BaZrS3 [Cmcm], S on Ba's site; ML-HSE06 hybrid DFT (remark: further charges may be stable); trap level E_t − E_v (+/0): 0.5 eV
SnZn2O4(010) surface [Pbam, orthorhombic]; ML-r2SCAN meta-GGA; VBM depth below vacuum: 6.5 eV
Cu2GeO3 [Imm2], (100) surface; ML-r2SCAN meta-GGA; surface formation energy: 0.4 J/m²
BaTaO2N [Pmc21, orthorhombic]; ML-r²SCANh (remark: without LO-TO splitting); maximum zone-center phonon frequency (no LO-TO splitting): 940 cm^-1
Co3P [I4/m, tetragonal]; ML-r2SCAN meta-GGA; estimated band-gap energy: 0.0 eV
a-In$_{30.5}$Si$_{3.5}$Zn$_{3.1}$Ta$_{2}$O$_{60.9}$; ML-r²SCAN+rVV10 (remark: a learned potential made the glass); density: 6.5 g cm⁻³
a-SiAlYOxNy (Si:Al:Y = 72:20:8, O:N = 80:20); ML-r2SCAN meta-GGA (remark: a learned potential made the glass); ε_s: 6.5
ZrH/Ge(110) metal-semiconductor junction; ML-r²SCAN with HSE06 band edges (remark: this method failed a lab check); barrier height Φ_Bn: 0.5 eV
MgAl2Si4N8(100) surface [P-4, tetragonal]; ML-r2SCAN meta-GGA; VBM depth below vacuum: 5.4 eV
Ba4CaAl5Sn [P-6m2, hexagonal]; ML-r2SCAN meta-GGA; elastic shear modulus: 23 GPa
junction between Ge and In0.1875Al0.4375Ga0.375P (substrate: GaAs(001)); ML-HSE06+SOC (remark: this method failed a lab check); CBM of In0.1875Al0.4375Ga0.375P relative to Ge: 0.0 eV
VGa2Ge7Ru14Rh10 [P3m1, trigonal]; ML-DFT (PBEsol); electron-phonon resistivity at 300 K: 28 μΩ·cm